Approximate values from a learned model for materials that may not exist (not calculations).

Compound, Space group, Functional, Phonon-limited resistivity at 300 K [μΩ cm]
TiTa3C4, Pm-3m, ML-r²SCAN, 16.9
Y5Sb3, P4/mmm, ML-GGA-PBEsol, 43.4
Ca3O, P-31m, ML-r²SCAN, 13.7
Ni3In2Te2, R-3m, ML-r²SCAN, 30.3